Please note that all values here are machine-learned estimates of the indicated method's results, not actual calculations or measurements. Some random noise has been added.

With exchange and correlation described by estimated r2SCAN, the relaxed work of separation for spinel-type MgAl2O4(001) covered first with 1.1e15 Mg atoms per square centimetre and then with Sc(0001) (remark: not checked against measurements) is 0.1 J/m².
Next is O at an interstitial site next to substitutional P on the O site in Cu2O (remark: all defects neutral), where estimated HSE06 puts the defect-defect binding energy at 0.74 eV.
The estimated r2SCAN+rVV10 functional places the work of adhesion (energy per area to part the interface into relaxed surfaces, leaving the impurity where the energy is lower) for Si3N4(0001) (β-silicon nitride structure) coated with Ni(111), with Cl at an areal density of 8.0 nm^-2 at the boundary (remark: this method failed its lab check) at 0.6 J/m2.
We report the estimated HSE06 defect-pair binding energy for Pd at a site normally held by Si directly beside the Zr interstitial in SiGe, ordered as zinc blende (the real alloy is random) (remark: all defects neutral) as 2.1 eV.
In the estimated r2SCAN description of one N atom in place of a host Si atom at the interface between In and Si(110) (remark: an idealized interface), the segregation energy (negative when the best interface site is more stable than a site inside the semiconductor) is -2.1 eV.
Estimated HSE06 puts the pair binding energy (energy of the isolated neutral defects minus that of the neutral pair) for interstitial Ru with a substitutional Ta atom as its nearest neighbour in Si (Fd-3m) at 1.9 eV.
